Approximate values from a learned model for materials that may not exist.

ML-r2SCAN+rVV10 predicts that monolayer MoTe2 on Au(100) has an energy per unit area to separate the interface into unrelaxed slabs of 0.86 J/m2.
ML-r2SCAN+rVV10 gives double-layer NbPS4 (remark: this method failed a lab check) an interlayer separation energy of 0.257 J/m2.